ML-r2SCAN meta-GGA predicts that monoclinic Ba$_{3}$Sc$_{2}$P$_{4}$ (C2/c) has a universal anisotropy index of 0.7.

ML-r2SCAN meta-GGA gives tetragonal Ba$_{3}$CuAu$_{2}$O$_{12}$F$_{3}$ (I4mm) a universal anisotropy index of 1.0.

ML-r2SCAN meta-GGA predicts that K5GeP3 (P21/c) has a universal anisotropy index of 0.4.

ML-r2SCAN meta-GGA predicts that orthorhombic Ca$_{2}$Au$_{3}$Cu (Pmm2) has a universal anisotropy index of 1.2.

ML-r2SCAN+rVV10 gives Sc4S5Se (C2/m) a universal anisotropy index of 0.7.

ML-r2SCAN meta-GGA predicts that tetragonal Y$_{12}$Mg$_{3}$PC$_{3}$ (P4/mmm) has a universal anisotropy index of 0.09.

ML-r2SCAN meta-GGA predicts that AuIr4 (P4mm) has a universal anisotropy index of 0.4.

ML-r2SCAN meta-GGA predicts that La3InSn3 (C2/m) has a universal anisotropy index of 0.7.

ML-r2SCAN meta-GGA predicts that orthorhombic GdLu$_{7}$Os$_{8}$O$_{8}$ (Pmmm) has a universal anisotropy index of 0.3.

ML-r2SCAN+rVV10 predicts that tetragonal BaCa$_{4}$Te$_{5}$ (I4/mmm) has a universal anisotropy index of 0.8.

ML-r2SCAN meta-GGA gives monoclinic Sr$_{8}$NiIn$_{2}$ (C2/m) a universal anisotropy index of 1.1.

ML-r2SCAN meta-GGA gives orthorhombic La$_{5}$Y$_{4}$Sn$_{4}$Pt$_{8}$ (Immm) a universal anisotropy index of 0.4.

ML-r2SCAN meta-GGA gives Sc2RhTl6 (Cmmm) a universal anisotropy index of 0.6.

ML-r2SCAN meta-GGA gives orthorhombic Nb$_{2}$NiGe$_{6}$Pd$_{5}$ (Pmma) a universal anisotropy index of 0.3.

ML-r2SCAN+rVV10 predicts that monoclinic C$_{6}$H$_{6}$TiCl$_{2}$N$_{2}$O (Pc) has a universal anisotropy index of 3.

ML-r2SCAN meta-GGA gives orthorhombic sodium superoxide (Pbca) a universal anisotropy index of 1.0.

ML-r2SCAN+U gives monoclinic NiPdCu$_{2}$O$_{4}$ (C2/m) a universal anisotropy index of 4.

ML-r2SCAN meta-GGA gives tetragonal La$_{2}$Co$_{3}$IrGe$_{4}$ (P$\bar{4}$m2) a universal anisotropy index of 0.3.

ML-r2SCAN meta-GGA gives hexagonal Y$_{3}$PtGa$_{3}$Si$_{2}$ (P$\bar{6}$2m) a universal anisotropy index of 2.1.

ML-r2SCAN meta-GGA predicts that V2Mn3Si (P63/mmc) has a universal anisotropy index of 0.07.

ML-r2SCAN meta-GGA gives orthorhombic Ni$_{5}$InGe (Pnma) a universal anisotropy index of 0.5.

ML-r2SCAN meta-GGA gives monoclinic Ag$_{2}$Ni$_{2}$TeO$_{6}$ (C2/m) a universal anisotropy index of 11.

ML-r2SCAN meta-GGA gives hexagonal Zn$_{3}$Ni$_{2}$Ag$_{18}$Au (P$\bar{6}$m2) a universal anisotropy index of 0.5.

ML-r2SCAN meta-GGA gives triclinic calcium pyrovanadate (P$\bar{1}$) a universal anisotropy index of 1.0.